Approximate values from a learned model (not calculations):

According to ML-r2SCAN meta-GGA, KRbPrTaO5 (P4/nmm) (at 300 K) has a κ_L (isotopically pure) of 2.1 W/m-K.
At the ML-r2SCAN meta-GGA level, scandium borate (ScBO3) (R-3c, no. 167) (calculated at 300 K) shows a κ_L (isotopically pure) of 17 W/m-K.
According to ML-r²SCAN+rVV10, ReNbTe4 (Pmma, no. 51) (temperature: 300) has a κ_L (avg., isotopically pure, 300 K, r2SCAN-BTE) of 14 W/m-K.
At the ML-r2SCAN meta-GGA level, HfTi2N4 (C2/m) (temperature: 300) shows a κ_L (avg., isotopically pure, 300 K, r2SCAN-BTE) of 7 W/m-K.
According to ML-r2SCAN meta-GGA, MnLu2O2Se2 (P-4m2, no. 115) (calculated at 300 K) has a κ_L (isotopically pure) of 5 W/m-K.
According to ML-r2SCAN meta-GGA, Ag2Ba2AsP (Pca21, no. 29) (calculated at 300 K) has a κ_L (isotopically pure) of 1.7 W/m-K.
At the ML-r2SCAN meta-GGA level, NaInGe2O6 (C2/c) shows a κ_L (avg., isotopically pure, 300 K, r2SCAN-BTE) of 3.0 W/m-K.
At the ML-r²SCAN+rVV10 level, Mg3YAsP2 (Pm, no. 6) (calculated at 300 K) shows a κ_L (isotopically pure) of 4 W/m-K.